# ML estimates

Calculations on triclinic Hf<sub>4</sub>W<sub>2</sub>Al<sub>3</sub> intermetallic (space group P-1) with ML-r²SCAN yield a density of states at the Fermi energy of 0.588 per eV per atom.

With ML-r²SCAN, we obtain for hexagonal ZrAu<sub>2</sub>Zn<sub>3</sub> intermetallic (space group P6/mmm) a density of states at the Fermi energy of 0.321 per eV per atom.

Calculations on rhombohedral Mo<sub>2</sub>CS (space group R-3m) with ML-r²SCAN yield a density of states at the Fermi energy of 0.437 per eV per atom.

With ML-r²SCAN, we obtain for Ag4TeS (space group Imma) a density of states at the Fermi energy of 0.0111 per eV per atom.

Calculations on Zr4Pt (space group I4/m) with ML-r²SCAN yield a density of states at the Fermi energy of 0.98 per eV per atom.

Calculations on orthorhombic platinum arsenide (PtAs) (space group Cmcm) with ML-r²SCAN yield a density of states at the Fermi energy of 0.420 per eV per atom.

With ML-r²SCAN, we obtain for tetragonal lanthanum palladium zinc germanide (La<sub>2</sub>PdZn<sub>4</sub>Ge<sub>3</sub>) (space group P-4m2) a density of states at the Fermi energy of 0.293 per eV per atom.

With ML-r²SCAN, we obtain for trigonal hafnium titanium arsenide (Hf<sub>2</sub>TiAs<sub>3</sub>) (space group P-3m1) a density of states at the Fermi energy of 0.454 per eV per atom.

With ML-r²SCAN, we obtain for monoclinic barium rhodium iridium silicide (BaRhIrSi<sub>2</sub>) (space group C2/m) a density of states at the Fermi energy of 0.267 per eV per atom.

Calculations on orthorhombic La<sub>2</sub>FeNi<sub>2</sub> intermetallic (space group Immm) with ML-r²SCAN yield a density of states at the Fermi energy of 0.82 per eV per atom.

With ML-r²SCAN, we obtain for Ti6Ni6O (space group Fd-3m) a density of states at the Fermi energy of 0.95 per eV per atom.

With ML-r²SCAN, we obtain for hexagonal Ca<sub>10</sub>Zn<sub>3</sub>AgPdRh<sub>3</sub> (space group P-6m2) a density of states at the Fermi energy of 0.446 per eV per atom.